Tm/c-BN(001) interface by ML-r2SCAN -> interfacial energy per unit area (γ<sub>int</sub>) 0.64 J/m^2
TaNi<sub>2</sub>/AlAs(001) interface by ML-r2SCAN -> interfacial energy per unit area (γ<sub>int</sub>) 1.15 J/m^2
Ti<sub>3</sub>Ir/AlGaAs<sub>2</sub>(110) interface by ML-r2SCAN -> interfacial energy per unit area (γ<sub>int</sub>) 0.30 J/m^2
In on InP(001) by ML-r2SCAN -> interfacial energy per unit area (γ<sub>int</sub>) 0.37 J/m^2
NiAs/ZnSe(001) interface by ML-r2SCAN -> interfacial energy per unit area (γ<sub>int</sub>) 1.05 J/m^2
ZrAs/In<sub>2</sub>AsP(001) interface by ML-r2SCAN -> interfacial energy per unit area (γ<sub>int</sub>) 0.58 J/m^2
Nb<sub>3</sub>Te/InGaP<sub>2</sub>(001) interface by ML-r2SCAN -> interfacial energy per unit area (γ<sub>int</sub>) -0.11 J/m^2
ZrRuSi/BeTe(001) interface by ML-r2SCAN -> interfacial energy per unit area (γ<sub>int</sub>) 0.84 J/m^2
YIr<sub>2</sub>/SiGe(110) interface by ML-r2SCAN -> interfacial energy per unit area (γ<sub>int</sub>) 0.09 J/m^2
Zr2Pd on InGaP2(001) by ML-r2SCAN -> interfacial energy per unit area (γ<sub>int</sub>) -0.92 J/m^2
SrVO<sub>3</sub>/InAs(001) interface by ML-r2SCAN -> interfacial energy per unit area (γ<sub>int</sub>) 0.13 J/m^2
CaSi/CdZnTe<sub>2</sub>(001) interface by ML-r2SCAN -> interfacial energy per unit area (γ<sub>int</sub>) -0.94 J/m^2
LaNi<sub>3</sub>/Si(111) interface by ML-r2SCAN -> interfacial energy per unit area (γ<sub>int</sub>) -1.07 J/m^2
RhPb/InGaP<sub>2</sub>(001) interface by ML-r2SCAN -> interfacial energy per unit area (γ<sub>int</sub>) 0.32 J/m^2
TaC/F-terminated diamond(111) interface by ML-r2SCAN -> interfacial energy per unit area (γ<sub>int</sub>) -3.40 J/m^2
MgEr on Si(001), with segregated H by ML-r2SCAN -> interfacial energy per unit area (γ<sub>int</sub>) -0.66 J/m^2
Mo<sub>5</sub>Si<sub>3</sub>/InGaAs<sub>2</sub>(001) interface by ML-r2SCAN -> interfacial energy per unit area (γ<sub>int</sub>) 1.46 J/m^2
HfIr<sub>3</sub>/Si(001) interface, with segregated B by ML-r2SCAN -> interfacial energy per unit area (γ<sub>int</sub>) 0.06 J/m^2
Nb<sub>5</sub>Si<sub>3</sub>/AlP(001) interface by ML-r2SCAN -> interfacial energy per unit area (γ<sub>int</sub>) 1.36 J/m^2
Nb<sub>6</sub>C<sub>5</sub>/Si(110) interface, with segregated Se by ML-r2SCAN -> interfacial energy per unit area (γ<sub>int</sub>) 0.80 J/m^2
PdSn/AlN(000-1) interface by ML-r2SCAN -> interfacial energy per unit area (γ<sub>int</sub>) 2.18 J/m^2
IrGa on InAlAs2(110) by ML-r2SCAN -> interfacial energy per unit area (γ<sub>int</sub>) 0.66 J/m^2
Er<sub>5</sub>Si<sub>3</sub>/Si(001) interface, with segregated La by ML-r2SCAN -> interfacial energy per unit area (γ<sub>int</sub>) 0.37 J/m^2
CuTe/AlGaN<sub>2</sub>(0001) interface by ML-r2SCAN -> interfacial energy per unit area (γ<sub>int</sub>) 1.46 J/m^2